| Crystal | Symmetry | Case | Functional | Remark | Result |
|---|---|---|---|---|---|
| magnesium metasilicate (MgSiO$_3$) | C2/c | cobalt at the magnesium position, Δμ at the growth limit of lowest defect ΔH$_f$ | ML-r²SCAN with HSE06 band edges | further charges may be stable | energy of defect formation with the Fermi level at the gap centre 0.35 eV |
| Ga$_4$Fe$_2$Mg$_3$Te$_{12}$ | I-42m | magnesium vacancy, Δμ at the growth limit of lowest defect ΔH$_f$ | ML-r²SCAN+rVV10 with HSE06 band edges | further charges may be stable | energy of defect formation with the Fermi level at the gap centre 0.86 eV |
| ScCuSe$_2$ | P-3m1 | copper vacancy, Δμ at the growth limit of lowest defect ΔH$_f$ | ML-r²SCAN with HSE06 band edges | further charges may be stable | energy of defect formation with the Fermi level at the gap centre -0.43 eV |
| NbN2F5 | Imm2 | interstitial Nb, in the growth that favours it most | ML-r²SCAN+rVV10 with HSE06 band edges | further charges may be stable | energy of defect formation with the Fermi level at the gap centre 1.63 eV |
| Sb2OS2 | P-1 | F on S's site, in the growth that favours it most | ML-r²SCAN+rVV10 with HSE06 band edges | further charges may be stable | energy of defect formation with the Fermi level at the gap centre 0.09 eV |
| In$_2$Cu$_2$Te$_3$S | C2 | hydrogen at an interstitial site | an ML model of the study of a defect (r²SCAN+rVV10, against HSE06's band edges) | further charges may be stable | E$_f$(defect) at E$_F$ = (E$_V$ + E$_C$)/2 for the most favorable chemical potentials 1.71 eV |
| Cd$_2$Be$_6$BaSe$_9$ | R3m | dysprosium at the cadmium position, Δμ at the growth limit of lowest defect ΔH$_f$ | ML-r²SCAN with HSE06 band edges | further charges may be stable | energy of defect formation with the Fermi level at the gap centre 1.52 eV |
| WMoSe4 | Amm2 | Mo vacancy, in the growth that favours it most | ML-r²SCAN+rVV10 with HSE06 band edges | further charges may be stable | energy of defect formation with the Fermi level at the gap centre 3.34 eV |
| LaBa$_2$AsO$_6$ | P2$_1$/c | lanthanum on the arsenic site, Δμ at the growth limit of lowest defect ΔH$_f$ | ML-r²SCAN with HSE06 band edges | further charges may be stable | energy of defect formation with the Fermi level at the gap centre 1.44 eV |
| distrontium germanide (Sr$_2$Ge) | Pnma | strontium vacancy, Δμ at the growth limit of lowest defect ΔH$_f$ | ML-r²SCAN with HSE06 band edges | further charges may be stable | energy of defect formation with the Fermi level at the gap centre 1.47 eV |
| Ca$_2$BaP$_2$ | P-3m1 | ruthenium at an interstitial site | an ML model of the study of a defect (r²SCAN, against HSE06's band edges) | further charges may be stable | E$_f$(defect) at E$_F$ = (E$_V$ + E$_C$)/2 for the most favorable chemical potentials 2.58 eV |
| Ag2Al2Te3S | C2 | F on S's site, in the growth that favours it most | ML-r²SCAN+rVV10 with HSE06 band edges | further charges may be stable | energy of defect formation with the Fermi level at the gap centre 1.91 eV |